Approximate values from a learned model for known or invented materials (not calculations)

mercury beryllium telluride (HgBeTe₂) (P4̄2c), Hᵢ center by an ML model of the study of a defect (r2SCAN+rVV10, against HSE06's band edges) (remark: further charges may be stable) -> defect formation energy E_f (E_F at midgap, most favorable chemical potentials) 1.83 eV